# Neural-network predictions for materials that may not exist

ML-r2SCAN+U predicts that sodium cobalt oxide (NaCoO₂) (#186) (remark: without LO-TO splitting) has a maximum zone-center phonon frequency (no LO-TO splitting) of 645 cm^-1. ML-r2SCAN+U predicts that V₃Ga₂AlO₁₂ (#12) (remark: without LO-TO splitting) has a maximum zone-center phonon frequency (no LO-TO splitting) of 980 cm^-1. ML-DFT-r2SCAN gives MnBi₆Si₂S₁₄ (#143) (remark: without LO-TO splitting) a maximum zone-center phonon frequency (no LO-TO splitting) of 553 cm^-1. ML-r2SCAN+rVV10 predicts that CaMg5Bi4 (P-3m1) (remark: without LO-TO splitting) has a maximum zone-center phonon frequency (no LO-TO splitting) of 245 cm^-1.